Within ML-DFT-HSE06, O-site F in In6TeO12 in R-3 (remark: further charges may be stable) is found to have a transition level ε(+/0) measured from the VBM of 2.91 eV.
Within ML-DFT-r2SCAN, Na4P2O7 in P-1 (evaluated at temperature T = 300 K) is found to have a κL (isotopically pure) of 1.30 W m-1 K-1.
pyrochlore Tc2Nd2O7 was studied in ML-DFT-HSE06 (remark: 4f levels left out), where its estimated band-gap energy equals 2.81 eV.
Within ML-DFT-r2SCAN, the (110) surface of MgGe2O5 in C2/c is found to have a specific surface energy of 1.11 J m⁻².
Within ML-r²SCAN+rVV10, tetragonal titanium trialuminide (112) grown on bcc sodium(100) (remark: this method failed a lab check) is found to have a work of separation W_sep of 0.98 J m⁻².
a magnesium(0001) contact to 1L α-In2Se3 (tetrahedral indium down) was studied in ML-r²SCAN+rVV10 with HSE06 band edges (remark: this method failed a lab check), where its n-SBH equals 0.07 eV.
Sr2Mg4Al9Au6 in P4/mmm was studied in ML-DFT-r2SCAN, where its plasma frequency ωp equals 4.99 eV.
Hf3Re on amorphous SiO2 was studied in ML-DFT-r2SCAN (remark: a learned potential made the glass), where its W_sep (unrelaxed) equals 3.01 J m⁻².
Within ML-DFT-r2SCAN, Al2Mg in I-4 is found to have a plasma frequency ωp of 7.10 eV.
Within ML-DFT-r2SCAN, Mo12Zn3O28 in C2 is found to have an incompressibility of 147 GPa.
a-SiYAlON (28.3 at.% Si, 5.1 at.% Y, 3.3 at.% Al, 51.2 at.% O and 12 at.% N) was studied in ML-DFT-r2SCAN (remark: a learned potential made the glass), where its formation energy E_f equals -2.63 eV per atom.
a-Mo-N-Si-B (14 at.% N, 10 at.% Si and 4 at.% B, balance Mo) was studied in ML-DFT-r2SCAN (remark: a learned potential made the glass; the modulus is about 15% above a fully relaxed glass's), where its modulus of elasticity in tension equals 207 GPa.
The (110) surface of ZnFeO4B in Pmc2_1 (from the bulk band edges) was studied in ML-DFT-r2SCAN, where its valence band maximum below the vacuum level equals 6.32 eV.
RhBi on c-BN(001) was studied in ML-r²SCAN with HSE06 band edges (remark: this method failed a lab check), where its n-SBH equals 3.33 eV.
Within ML-r²SCAN+rVV10, Ba2GeS4 in Cmmm is found to have a shear modulus of 14.8 GPa.
Within ML-r²SCAN, quasi-harmonic to first order, ZrCa6O8 in Fm-3m is found to have a r²SCAN orientation-averaged coefficient of linear thermal expansion at 300 K of 11.1 10⁻⁶/K.